Surrogate-model predictions for known or invented materials (not calculations):

compound; functional; remark; result
Zn0.5Cd0.5Se–In0.4375Al0.5625As heterointerface, coherently strained to (110)-oriented InP; ML-HSE06+SOC; this method failed a lab check; ΔE_v (Zn0.5Cd0.5Se relative to In0.4375Al0.5625As) -0.7 eV
GaSb–In0.8125Al0.1875As heterointerface, coherently strained to (001)-oriented In0.625Al0.375As; ML-HSE06+SOC; this method failed a lab check; ΔE_v (GaSb relative to In0.8125Al0.1875As) 0.8 eV